{"compound": "CoPaO4", "space_group": "C2/m", "method": "ML-r²SCAN+SOC", "SOC-corrected r2SCAN band gap [eV]": 0.91}
{"compound": "Zn₃CoTaN₄", "space_group": "Pnma, no. 62", "method": "ML-r²SCAN+SOC", "SOC-corrected r2SCAN band gap [eV]": 0.70}
{"compound": "Sr(OH)Br", "space_group": "P6₃mc, no. 186", "method": "ML-r²SCAN+SOC", "SOC-corrected r2SCAN band gap [eV]": 5.01}
{"compound": "Al₃AuSiSe₇", "space_group": "P6₃, no. 173", "method": "ML-r²SCAN+SOC", "SOC-corrected r2SCAN band gap [eV]": 1.96}